Estimated by a model fitted to DFT

According to ML-estimated HSE06, Li substituting for Ga directly beside an interstitial C atom in zinc-blende GaAs has a binding energy, neutral complex from neutral partners of 1.99 eV.

At the ML-HSE06 level, Cd on Ga's site next to interstitial O in alpha-GaN shows a binding energy (positive if they attract) (Cd_Ga(0) + O_i(0) → Cd_Ga–O_i(0)) of 0.73 eV.

According to ML-HSE06, a complex of F in place of one O atom and S on the O site in α-quartz SiO2 (remark: shallow levels aren't counted) has a transition level above valence band (+1/-1) of 5.11 eV.

At the surrogate HSE06 level, a Sn_Si substitution paired with titanium in place of one carbon atom in 4H-SiC shows a binding energy of the neutral pair of 0.05 eV.

According to ML-HSE06, B replacing a Hf atom next to an extra, interstitial H atom in monoclinic HfO2 has a charge-conserving binding energy for B_Hf(0) + H_i(+1) → B_Hf–H_i(+1) of 1.03 eV.

According to ML-predicted HSE06, a nearest-neighbor pair of a Cu_i interstitial and hafnium at a tin site in rutile SnO2 [P42/mnm] has a neutral-state association energy of 0.29 eV.

At the surrogate HSE06 level, the Al_Ti-I_O complex in anatase TiO2 [I41/amd] shows a binding energy for E_F pinned at the host's own trapped hole's level of 1.09 eV.

According to estimated HSE06, substitutional rhenium on the zirconium sublattice next to a H_i interstitial in monoclinic ZrO2 has a binding energy (positive if they attract) (Fermi level at mid-gap) of -0.2 eV.

At the ML-r2SCAN level, B in interstitial configuration [+3] in diamond shows a long-range migration barrier of 1.43 eV.

According to ML-estimated HSE06, Re_Ga–V_Ga pair in charge state -2 in Ga2O3 [C2/m] (β-phase) has a diffusion barrier of 2.89 eV.

At the ML-estimated HSE06 level, Re in place of one Al atom beside Be at an Al site in wurtzite AlN [P63mc] (remark: shallow levels aren't counted) shows a transition level above valence band (+2/+1) of 0.84 eV.

At the ML-HSE06 level, Ca occupying one Al site and Fe occupying one Al site on neighbouring sites in alpha-Al2O3 [R-3c] shows a binding energy (Fermi level at the valence band's top) of -0.35 eV.